# Values estimated by a neural network

## Fm-3m YN(100) on Fm-3m Rb2Te(111)
ML-r²SCAN+rVV10 results
remark: this method failed a lab check
work of separation: 0.3 J/m²

## cubic BaNbO3(111) grown on rhombohedral Sb2Te3(0001)
ML-r²SCAN+rVV10 results
remark: this method failed a lab check
work of separation: 1.8 J/m²

## cubic LaPt2(111) grown on cubic LaPt2(100)
ML-r²SCAN+rVV10 results
remark: this method failed a lab check
work of separation: 3.3 J/m²

## Fm-3m TiN(100) on P-31m CdAs2O6(10-11), fit 3
ML-r²SCAN+rVV10 results
remark: this method failed a lab check
work of separation: 2.0 J/m²

## Fm-3m HoAs(100) on P63mc GaN(10-10)
ML-r²SCAN+rVV10 results
remark: this method failed a lab check
work of separation: 1.2 J/m²

## cubic RuAl(100) grown on rhombohedral Ti8C5(01-12)
ML-r²SCAN+rVV10 results
remark: this method failed a lab check
work of separation: 5.9 J/m²

## cubic LuIr2(111) grown on tetragonal CuGaTe2(110)
ML-r²SCAN+rVV10 results
remark: this method failed a lab check
work of separation: 2.3 J/m²

## R32 Ga7Te10(01-12) on I4122 CdAs2(100)
ML-r²SCAN+rVV10 results
remark: this method failed a lab check
work of separation: 0.6 J/m²